Estimates for ideal, clean interfaces

Q: What does ML-r2SCAN+rVV10 give for P6/mmm CoSn(20-21) on Pna21 ZnGeN2(100) (remark: this method failed a lab check: work of separation)?
A: The work of separation is 1.88 J/m².

Q: What does ML-r2SCAN+rVV10 give for Pt₂Si(100) (I4/mmm) grown on ScPt(111) (Pm3̄m)?
A: The work of separation is 3.16 J/m².

Task: estimate the ML-r2SCAN+rVV10 result for BiOF(001) (P4/nmm) grown on Sr₂Si(001) (Pnma).
Answer: work of separation 0.81 J/m²

Task: estimate the ML-r2SCAN+rVV10 result for Pm-3m KMgH3(110) on Fm-3m NaBr(100).
Answer: work of separation 0.41 J/m²

Q: What does ML-r2SCAN+rVV10 give for P4/nmm SnO(001) on Pmc21 ScAlN2(010) [wurtzite (10-10)]?
A: The work of separation is 0.92 J/m².

Task: estimate the ML-r2SCAN+rVV10 result for Fm-3m Co2FeAl(111) on P213 PtAl(110).
Answer: work of separation 3.73 J/m²

Task: estimate the ML-r2SCAN+rVV10 result for VTc(110) (Pm3̄m) grown on LaCuOSe(101) (P4/nmm) (remark: this method failed a lab check: work of separation).
Answer: work of separation 2.04 J/m²

Task: estimate the ML-r2SCAN+rVV10 result for RbGeI₃(100) (Pm3̄m) grown on MgAl₂O₄(100) (Fd3̄m).
Answer: work of separation 0.72 J/m²

Q: What does ML-r2SCAN+rVV10 give for YSi₂(112̄0) (P6/mmm) grown on GaGeTe(0001) (R3̄m) (remark: this method failed a lab check: work of separation)?
A: The work of separation is 0.52 J/m².

Q: What does ML-r2SCAN+rVV10 give for Ta₂B(101) (I4/mcm) grown on Pt₂Si₃(101̄0) (P6₃/mmc)?
A: The work of separation is 4.24 J/m².

Task: estimate the ML-r2SCAN+rVV10 result for SrHg(110) (Pm3̄m) grown on AgGaS₂(101) (I4̄2d) (remark: this method failed a lab check: work of separation).
Answer: work of separation 1.57 J/m²

Q: What does ML-r2SCAN+rVV10 give for Fm-3m Co(100) on P63/mmc AlTi4N3(0001)?
A: The work of separation is 5.58 J/m².

Q: What does ML-r2SCAN+rVV10 give for P63/mmc V2GaC(0001) on P63/mmc GaS(0001) (remark: this method failed a lab check: work of separation)?
A: The work of separation is 1.5 J/m².

Task: estimate the ML-r2SCAN+rVV10 result for ZnO₂H₂(001) (P2₁2₁2₁) grown on BaBr₂(100) (Pnma).
Answer: work of separation 0.88 J/m²

Q: What does ML-r2SCAN+rVV10 give for ScPt₃(110) (Pm3̄m) grown on V₂MoO₈(010) (Cmm2) (remark: this method failed a lab check: work of separation)?
A: The work of separation is 2.47 J/m².

Q: What does ML-r2SCAN+rVV10 give for Ti₃AlC₂(0001) (P6₃/mmc) grown on Ag₂SeO₄(001) (Fddd) (remark: this method failed a lab check: work of separation)?
A: The work of separation is 5.9 J/m².

Q: What does ML-r2SCAN+rVV10 give for Ti₆Ge₅(110) (Ibam) grown on YAg(110) (Pm3̄m)?
A: The work of separation is 2.54 J/m².

Task: estimate the ML-r2SCAN+rVV10 result for P4/mmm FePt(100) on Fm-3m Rb2Se(110) (remark: this method failed a lab check: work of separation).
Answer: work of separation 0.99 J/m²

Q: What does ML-r2SCAN+rVV10 give for Fm-3m La(111) on Fm-3m Co2MnSi(111)?
A: The work of separation is 3.69 J/m².

Task: estimate the ML-r2SCAN+rVV10 result for PdTe(101̄1) (P6₃/mmc) grown on PbCl₂(001) (Pnma) (remark: this method failed a lab check: work of separation).
Answer: work of separation 0.39 J/m²

Q: What does ML-r2SCAN+rVV10 give for an Al(001)/corundum-structured In₂O₃(011̄2) stack (remark: this method failed a lab check: a work of adhesion's change between two substrates)?
A: The work of separation is 2.3 J/m².

Task: estimate the ML-r2SCAN+rVV10 result for LaMg₃(110) (Fm3̄m) grown on Nb₃Sn(110) (Pm3̄n).
Answer: work of separation 2.85 J/m²

Task: estimate the ML-r2SCAN+rVV10 result for Fm-3m KF(100) on Fm-3m Rb2Se(110).
Answer: work of separation 0.23 J/m²

Q: What does ML-r2SCAN+rVV10 give for TaIr₃(110) (Pm3̄m) grown on BN(110) (F4̄3m) (remark: this method failed a lab check: work of separation)?
A: The work of separation is 2.23 J/m².